Output of a DFT surrogate for materials that may not exist (not first-principles results)

olivine GeNaO₄Y by ML-r2SCAN -> phonon free energy at 200 K 54.1 meV per atom
KS₂Yb (space group P6₃/mmc) by ML-r2SCAN+rVV10 -> phonon free energy at 200 K 6.9 meV per atom
La₄Li₆O₄₁V₁₂ (space group P-1) by ML-r2SCAN -> phonon free energy at 200 K 61.4 meV per atom
Ba2ZrRuN4 (space group Fddd) by ML-r2SCAN -> phonon free energy at 200 K 35.2 meV per atom